Estimated by a model fitted to DFT

Task: estimate the ML-HSE06 result for the As_O-Mo_Hf complex in baddeleyite-type HfO2 (remark: shallow levels aren't counted).
Answer: -1/-2 charge-state transition energy above the VBM 4.76 eV